At the ML-DFT (r2SCAN) level, hexagonal PdAg4Au7 in No. 174 shows a plasma frequency of 6.9 eV.